# Machine-learning estimates for real and hypothetical materials

vanadium tantalum oxide (V3Ta8O24) in I4mm, no. 107; ML-r²SCAN+U; ωp: 0.6 eV
Zr13Bi3 in Amm2; ML-r2SCAN; predicted E_gap: 0.0 eV
bilayer PtTe; ML-r²SCAN+rVV10 (remark: this method failed a lab check); energy per unit area required to separate the layers: 0.71 J/m²
crystalline W3ScN4 on amorphous ZrO2; ML-r2SCAN (remark: a learned potential made the glass); unrelaxed W_sep: 2.5 J/m²
potassium scandium fluoride (K3ScF6) in P21/c, no. 14; ML-HSE06; ε_inf: 1.9
silver beryllium indium selenide (AgBe2InSe4) in I-42m, no. 121; ML-r²SCAN and r²SCAN+rVV10; ε(0): 9
wolframite-type InNbO4, Li interstitial (Li_i); ML-HSE06 (remark: further charges may be stable); (+/0) donor level above the valence band: 4.3 eV
amorphous Hf–Al–Zr–O (20.6 at.% Hf, 9.8 at.% Al, 4.5 at.% Zr and 65 at.% O); ML-r²SCAN+rVV10 (remark: a learned potential made the glass); gravimetric density: 7.6 g/cm³
sodium lithium beryllium phosphide (Na6LiBeP9) in I-42m, no. 121; ML-r2SCAN; bulk modulus B0: 32 GPa
amorphous B56Ca26Si18 oxynitride with 32% N; ML-r²SCAN with HSE06's shift (remark: a learned potential made the glass; this method failed a lab check); predicted Eg (Tauc): 5.2 eV
amorphous InGeTeSe (atomic ratio In:Ge:Te:Se = 13:24:45:18); ML-r²SCAN+rVV10 (remark: a learned potential made the glass); Young modulus: 24 GPa
Hf2S(0001)/ScB12(111); ML-r²SCAN+rVV10 (remark: this method failed a lab check); work per unit area to separate the interface into two free surfaces: 6.3 J/m²
MgGa2O4(001)–Sc(0001) interface; ML-r²SCAN+rVV10 with HSE06 band edges; n-type Schottky barrier: 0.5 eV
Tl2Te(IO3)6 in R-3, no. 148; ML-HSE06; predicted E_gap: 3.8 eV
Ni2Si(100)/YScO3(001), lattice match 2; ML-r²SCAN+rVV10 (remark: this method failed a lab check); work per unit area to separate the interface into two free surfaces: 2.1 J/m²
titanium fluoride (TiF4) in Fdd2, no. 43; ML-r2SCAN; ε_inf: 2.4
HfO2 in Pca21, Tb on Hf's site; ML-DD-RSH-CAM (remark: further charges may be stable; 4f levels left out); (+/0) donor level above the valence band: 1.1 eV
MgF2(100)–Bi(0001) interface; ML-r²SCAN+rVV10 with HSE06 band edges; n-type Schottky barrier: 2.3 eV
junction between β-Al0.5In0.5GaO3 and β-AlIn0.5Ga0.5O3, pseudomorphic on β-Al1.25In0.5Ga0.25O3(001); an ML model of a dielectric-dependent hybrid with spin–orbit coupling (remark: this method failed a lab check); conduction-band edge of β-AlIn0.5Ga0.5O3 above that of β-Al0.5In0.5GaO3: 0.2 eV
In2NiSn6Pd7 intermetallic in P1, no. 1, neutral In-site vacancy (V_In), In-rich conditions; ML-r2SCAN; formation enthalpy: 1.6 eV
hafnium tin sulfide (Hf2SnS6) in C2/m, no. 12, Hf interstitial (Hf_i); ML-HSE06 (remark: further charges may be stable); (+/0) donor level above the valence band: 1.4 eV
calcium zinc oxide (CaZnO2) in I212121, no. 24; ML-r2SCAN; bulk modulus B0: 97 GPa
GaAs covered by a-Ta0.8Ti0.2O2.06N0.23; ML-r²SCAN with hybrid band edges (remark: a learned potential made the glass; this method failed a lab check); conduction-band edge of Ta0.8Ti0.2O2.06N0.23 above that of GaAs: 0.9 eV
junction between β-Al0.75In0.5Ga0.75O3 and β-Lu2O3, pseudomorphic on β-Ga2O3(001); an ML model of a dielectric-dependent hybrid with spin–orbit coupling (remark: this method failed a lab check); conduction-band edge of β-Lu2O3 above that of β-Al0.75In0.5Ga0.75O3: 1.9 eV